ML-r2SCAN, quasi-harmonic to first order gives Hf₂V₄Zn₂Si₇Ni₇ (space group P6₃/mmc, hexagonal) an average linear CTE at 300 K (r2SCAN) of 9 ppm/°C.
ML-HSE06 + SOC predicts that the junction between Al₀.₉₃₇₅Ga₀.₀₆₂₅As₀.₅P₀.₅ and InAlP (In content 6.25%) grown on GaAs(001) (remark: this method failed a lab check) has a barrier height for holes going from Al₀.₉₃₇₅Ga₀.₀₆₂₅As₀.₅P₀.₅ to In₀.₀₆₂₅Al₀.₉₃₇₅P of 0.2 eV.
ML-r2SCAN with HSE06 band edges predicts that the H interstitial (Hᵢ) in Cu₃NbSe₂S₂ (space group Cmm2, orthorhombic) (remark: further charges may be stable) has a (0/-1) acceptor level above the valence band of 1.7 eV.
ML-r2SCAN+rVV10 with HSE06 band edges predicts that monolayer TiS3 on Al(111) (remark: this method failed a lab check) has a Schottky barrier Φn of 0.2 eV.